Values estimated by a neural network for possibly hypothetical materials (not first-principles results)

Ca5Si3 on ZnO(10-10)
functional: ML-r²SCAN
specific interface energy γ_i: -2.16 J/m²

NbCo2/N-terminated diamond(001)
functional: ML-r²SCAN
specific interface energy γ_i: 3.01 J/m²

Re/Si(110), with segregated C
functional: ML-r²SCAN
specific interface energy γ_i: 1.05 J/m²

Mo2N/InAlAs2(001)
functional: ML-r²SCAN
specific interface energy γ_i: 1.00 J/m²

YIn on Ga2AsSb(001)
functional: ML-r²SCAN
specific interface energy γ_i: -0.89 J/m²

YSn3 on InAlP2(001)
functional: ML-r²SCAN
specific interface energy γ_i: -0.11 J/m²

PdSb on Ga2AsP(001)
functional: ML-r²SCAN
specific interface energy γ_i: 0.81 J/m²

WB2/GaN(0001)
functional: ML-r²SCAN
specific interface energy γ_i: 1.23 J/m²

MgGa2 on InGaAs2(110)
functional: ML-r²SCAN
specific interface energy γ_i: 0.44 J/m²

Fe3Si/BeTe(001)
functional: ML-r²SCAN
specific interface energy γ_i: 2.27 J/m²

La on c-BN(001)
functional: ML-r²SCAN
specific interface energy γ_i: 1.87 J/m²

ZrNi2Si2 on ZnS(001)
functional: ML-r²SCAN
specific interface energy γ_i: 0.70 J/m²

Nb3Te4 on InAs(001)
functional: ML-r²SCAN
specific interface energy γ_i: 0.60 J/m²

LaZn5/Cd2SeTe(001)
functional: ML-r²SCAN
specific interface energy γ_i: -0.46 J/m²

Zr5Si3/β-Ga2O3(-201)
functional: ML-r²SCAN
specific interface energy γ_i: -2.82 J/m²

NiGa on ZnSe(001)
functional: ML-r²SCAN
specific interface energy γ_i: 1.04 J/m²

YPt3/AlSb(001)
functional: ML-r²SCAN
specific interface energy γ_i: -0.21 J/m²

YB2/GaN(000-1)
functional: ML-r²SCAN
specific interface energy γ_i: 0.24 J/m²

PtSi/BeTe(110)
functional: ML-r²SCAN
specific interface energy γ_i: 1.02 J/m²

HfN on InAlAs2(001)
functional: ML-r²SCAN
specific interface energy γ_i: 1.05 J/m²

Mg2Y/InAlP2(110)
functional: ML-r²SCAN
specific interface energy γ_i: -1.10 J/m²

Ca2N/Si(111), with segregated S
functional: ML-r²SCAN
specific interface energy γ_i: -0.77 J/m²

Ti3AlC2/diamond(110)
functional: ML-r²SCAN
specific interface energy γ_i: 0.96 J/m²

ScNi2Ga/diamond(110)
functional: ML-r²SCAN
specific interface energy γ_i: 3.49 J/m²

TaV2/ZnO(000-1)
functional: ML-r²SCAN
specific interface energy γ_i: -2.09 J/m²

Au2Ga on GaN(0001)
functional: ML-r²SCAN
specific interface energy γ_i: 0.93 J/m²

PdH/CdZnTe2(001)
functional: ML-r²SCAN
specific interface energy γ_i: 0.21 J/m²

Ta2AlC/diamond(111)
functional: ML-r²SCAN
specific interface energy γ_i: 2.51 J/m²

Pt3Si on diamond(001)
functional: ML-r²SCAN
specific interface energy γ_i: 3.83 J/m²

Ni5Ga3/BP(001)
functional: ML-r²SCAN
specific interface energy γ_i: 1.17 J/m²

NbN/AlP(001)
functional: ML-r²SCAN
specific interface energy γ_i: 0.27 J/m²

NbN on BAs(110)
functional: ML-r²SCAN
specific interface energy γ_i: 0.95 J/m²